About these data: all values are estimated by a machine-learned model of the named method and are neither calculated nor measured. Some random noise has been added.

In this work, the binding energy (neutral defects, positive means attraction) for a C<sub>N</sub>-Fe<sub>i</sub> pair in B1 N1 (F-43m) at the estimated HSE06 level is 4.8 eV.
The estimated HSE06 number for the interstitial trapping energy (energy before capture minus energy after, neutral charge states throughout) of a single MgV defect in α-germanium after capturing the Zn_i defect is 3.4 eV.
In estimated r2SCAN, the segregation energy (minimum dopant energy over interface sites minus its energy within the semiconductor) associated with the H interstitial at the a-Sn₀.₆Zn₀.₄O₁.₆/Si(100) interface (remark: an idealized interface; a learned potential made the glass) is -1.5 eV.
The predicted binding energy (positive if they attract) (between neutral defects) for substitutional tin on the silicon site paired with substitutional tin on the silicon site in zinc-blende SiGe (No. 216, alloy in an ordered configuration), using estimated HSE06, is 0.3 eV.
Estimated trapping energy (energy released when the neutral cluster binds one more neutral interstitial) for Si containing one Ag atom in an interstitial position attached to a dopant-vacancy complex of composition Sb4V (estimated HSE06): 1.85 eV.
Result for a substitutional B atom at the interface of Si(110) with an overlayer of Mo₃Ga (remark: an idealized interface), estimated r2SCAN level, interface segregation energy: -1.1 eV.
Method: estimated r2SCAN; property: segregation energy (best interface site versus semiconductor bulk, negative values favour pile-up); structure: one Co atom in an interstitial position where Au meets Ge(110) (remark: an idealized interface); value: -1.3 eV.
The E_bind (neutral pair from neutral constituents, positive if bound) obtained with estimated HSE06 for Pd in an interstitial position neighboring C in an interstitial position in diamond cubic silicon (#227) is 1.14 eV.
In estimated HSE06, the total neutral-cluster binding energy associated with the dopant-decorated vacancy SnC3V in diamond cubic Si is 2.0 eV.
In this work, the work of separation for the Au(001)/rutile-structured IrO₂(100) stack with 2.4e14 Zr atoms per square centimetre between the layers (remark: this method has passed no lab check, and failed one on pairs that react) at the estimated r2SCAN+rVV10 level is about 1.7 J/m².
